## Ni7Sn2Ti3 [I4cm, No. 108]
ML-DFT (r2SCAN) results
magnitude of the spin polarization at the Fermi level: 3.2 %

## Au2F8Mg [P21/c, No. 14]
ML-DFT (r2SCAN) results
IIR of the strongest band: 480 km/mol

## Ti2ScMgP [P4/mmm]
ML-DFT (r2SCAN) results
L*: 76.4

## AuRh3Sn [C2/c, No. 15]
ML-DFT (r2SCAN) results
Drude plasma energy (maximum over directions): 3.78 eV

## Pm-3m CsCl(110) on I-42d CuGaSe2(101)
ML-r2SCAN+rVV10 results
interface dipole barrier: -1.50 eV

## Zr6RhBi [Pm-3]
ML-DFT (r2SCAN) results
DOS at EF: 1.16 per eV per atom

## CaLa2Zn [P4mm, No. 99]
ML-DFT (r2SCAN) results
lowest bare plasma energy over all polarisations: 2.26 eV

## SbSc2YZn [Amm2, No. 38]
ML-DFT (r2SCAN) results
L*: 69.9